Estimates for ideal, clean interfaces

ML-predicted r2SCAN+rVV10 gives a film of orthorhombic InGaN$_2$(110) [wurtzite (10-10)] on tetragonal SrMoO$_4$(112) a work of separation of 0.78 J/m².
ML-predicted r2SCAN+rVV10 gives a film of C40 NbGe$_2$(10-10) on bcc Li(100) a work of separation of 2.21 J/m².